# Properties predicted by machine learning for possibly hypothetical materials (not simulated directly)

Task: estimate the ML-r2SCAN+U result for triclinic MoZnF6 [P-1, No. 2].
Answer: electron band mass 18 mₑ

Task: estimate the ML-DFT-r2SCAN result for monoclinic CrCoBa2O6 [C2/m, No. 12].
Answer: electron band mass 5 mₑ

Q: What does ML-r2SCAN+rVV10 give for N14H10O6Se [R-3m]?
A: The electron band mass is 6 mₑ.

Q: What does ML-DFT-r2SCAN give for trigonal ZnSrBaF6 [P-31c, No. 163]?
A: The electron band mass is 0.6 mₑ.

Task: estimate the ML-DFT-r2SCAN result for rhombohedral Ta7Cu6LuO22 [R-3, No. 148].
Answer: electron band mass 1.2 mₑ

Task: estimate the ML-r2SCAN+rVV10 result for hexagonal HfScMgRb3O6 [P-6c2, No. 188].
Answer: electron band mass 0.8 mₑ

Q: What does ML-r2SCAN+rVV10 give for triclinic C5H5F5O2Zn [P-1, No. 2]?
A: The electron band mass is 5 mₑ.

Q: What does ML-DFT-r2SCAN give for BaSrY4Cu2O10 [Pmc21]?
A: The electron band mass is 19 mₑ.